Surrogate-model predictions:

ML-r²SCAN+rVV10 run on TiGeO3 (P21/m), at 300 K finished: lattice thermal conductivity κ_l in the absence of isotopic disorder = 7.4 W m⁻¹ K⁻¹
ML-r2SCAN run on rhombohedral RbNa2Li4TaO6 (R-3m) finished: Tr(κ_L)/3 of the isotopically pure material at 300 K (BTE, r2SCAN functional) = 4.3 W m⁻¹ K⁻¹
ML-r2SCAN run on LiGaGe2N4 (I-42m), temperature: 300 finished: Tr(κ_L)/3 of the isotopically pure material at 300 K (BTE, r2SCAN functional) = 96 W m⁻¹ K⁻¹
ML-r2SCAN run on rhombohedral Al2In6WO15 (R-3) finished: Tr(κ_L)/3 of the isotopically pure material at 300 K (BTE, r2SCAN functional) = 4.3 W m⁻¹ K⁻¹
ML-r2SCAN run on monoclinic Y2Ge3Te6 (C2/m), 300 K finished: lattice thermal conductivity κ_l in the absence of isotopic disorder = 0.84 W m⁻¹ K⁻¹
ML-r2SCAN run on orthorhombic Si3As4 (Pnma), temperature: 300 finished: Tr(κ_L)/3 of the isotopically pure material at 300 K (BTE, r2SCAN functional) = 16.5 W m⁻¹ K⁻¹
ML-r²SCAN+rVV10 run on monoclinic AgGaTeSe (Cc) finished: Tr(κ_L)/3 of the isotopically pure material at 300 K (BTE, r2SCAN functional) = 0.92 W m⁻¹ K⁻¹
ML-r²SCAN+U run on CaLaMo2O6 (P-1), at 300 K finished: lattice thermal conductivity κ_l in the absence of isotopic disorder = 5.0 W m⁻¹ K⁻¹
ML-r2SCAN run on monoclinic CaGd2PtO6 (P21/c) finished: Tr(κ_L)/3 of the isotopically pure material at 300 K (BTE, r2SCAN functional) = 3.5 W m⁻¹ K⁻¹
ML-r2SCAN run on trigonal Ge2Si2BrCl (P-3m1), temperature: 300 finished: Tr(κ_L)/3 of the isotopically pure material at 300 K (BTE, r2SCAN functional) = 8.7 W m⁻¹ K⁻¹
ML-r²SCAN+rVV10 run on AgZn2InS4 (Pmn21), temperature: 300 finished: Tr(κ_L)/3 of the isotopically pure material at 300 K (BTE, r2SCAN functional) = 3.5 W m⁻¹ K⁻¹
ML-r²SCAN+U run on trigonal PaNi4PO9 (P-3c1), 300 K finished: lattice thermal conductivity κ_l in the absence of isotopic disorder = 6.4 W m⁻¹ K⁻¹
ML-r²SCAN+rVV10 run on tetragonal AgInGeSe4 (I-4), 300 K finished: lattice thermal conductivity κ_l in the absence of isotopic disorder = 1.91 W m⁻¹ K⁻¹
ML-r²SCAN+U run on rhombohedral FeCuAg2F12 (R-3), 300 K finished: lattice thermal conductivity κ_l in the absence of isotopic disorder = 5.0 W m⁻¹ K⁻¹
ML-r²SCAN+rVV10 run on BaMg2P2 (I4/mmm) finished: Tr(κ_L)/3 of the isotopically pure material at 300 K (BTE, r2SCAN functional) = 4.2 W m⁻¹ K⁻¹
ML-r2SCAN run on Rb2K2ZnBi2 (P-4m2) finished: Tr(κ_L)/3 of the isotopically pure material at 300 K (BTE, r2SCAN functional) = 0.52 W m⁻¹ K⁻¹
ML-r²SCAN+rVV10 run on rhombohedral ZrICl (R3m), temperature: 300 finished: Tr(κ_L)/3 of the isotopically pure material at 300 K (BTE, r2SCAN functional) = 14.5 W m⁻¹ K⁻¹
ML-r²SCAN+U run on tetragonal LiLuO2 (I-42d), 300 K finished: lattice thermal conductivity κ_l in the absence of isotopic disorder = 8.0 W m⁻¹ K⁻¹
ML-r2SCAN run on rhombohedral Li3Si2Te2AuSe3 (R-3), temperature: 300 finished: Tr(κ_L)/3 of the isotopically pure material at 300 K (BTE, r2SCAN functional) = 0.55 W m⁻¹ K⁻¹
ML-r2SCAN run on Na3PS4 (I-43m), at 300 K finished: lattice thermal conductivity κ_l in the absence of isotopic disorder = 0.68 W m⁻¹ K⁻¹
ML-r2SCAN run on monoclinic EuY2F8 (C2/m), 300 K finished: lattice thermal conductivity κ_l in the absence of isotopic disorder = 2.80 W m⁻¹ K⁻¹
ML-r2SCAN run on rhombohedral Ba2HfSnN4 (R-3), 300 K finished: lattice thermal conductivity κ_l in the absence of isotopic disorder = 3.08 W m⁻¹ K⁻¹
ML-r2SCAN run on orthorhombic Rb5Y2ScP4O17 (Pmmn), 300 K finished: lattice thermal conductivity κ_l in the absence of isotopic disorder = 1.09 W m⁻¹ K⁻¹
ML-r2SCAN run on orthorhombic ZnPtO3 (Pnma), 300 K finished: lattice thermal conductivity κ_l in the absence of isotopic disorder = 7.7 W m⁻¹ K⁻¹
ML-r2SCAN run on C13H8Br3NO (P-1), temperature: 300 finished: Tr(κ_L)/3 of the isotopically pure material at 300 K (BTE, r2SCAN functional) = 1.32 W m⁻¹ K⁻¹
ML-r2SCAN run on orthorhombic Sr3CdO4 (Cmmm) finished: Tr(κ_L)/3 of the isotopically pure material at 300 K (BTE, r2SCAN functional) = 4.5 W m⁻¹ K⁻¹
ML-r2SCAN run on triclinic UH12C8O6 (P-1), 300 K finished: lattice thermal conductivity κ_l in the absence of isotopic disorder = 1.73 W m⁻¹ K⁻¹
ML-r²SCAN+rVV10 run on hexagonal Na3As (sodium arsenide) (P63/mmc), 300 K finished: lattice thermal conductivity κ_l in the absence of isotopic disorder = 1.47 W m⁻¹ K⁻¹
ML-r2SCAN run on monoclinic TlB15As8P8 (C2) finished: Tr(κ_L)/3 of the isotopically pure material at 300 K (BTE, r2SCAN functional) = 39 W m⁻¹ K⁻¹
ML-r²SCAN+rVV10 run on AgCdAlTe3 (P2/m), at 300 K finished: lattice thermal conductivity κ_l in the absence of isotopic disorder = 1.12 W m⁻¹ K⁻¹
ML-r2SCAN run on tetragonal K2AlBSe4 (I-4) finished: Tr(κ_L)/3 of the isotopically pure material at 300 K (BTE, r2SCAN functional) = 0.81 W m⁻¹ K⁻¹
ML-r²SCAN+rVV10 run on hexagonal PdS2 (palladium disulfide) (P63mc), 300 K finished: lattice thermal conductivity κ_l in the absence of isotopic disorder = 43 W m⁻¹ K⁻¹